In0.75Ga0.25As/In0.75Ga0.25As0.8125P0.1875 on InAs(001); ML-HSE06 with spin–orbit coupling (remark: this method failed a lab check); electron barrier from the first layer into the second layer 0.09 eV
In0.5625Al0.4375P/AlAs0.875P0.125 on InP(001); ML-HSE06 with spin–orbit coupling (remark: this method failed a lab check); electron barrier from the first layer into the second layer -0.13 eV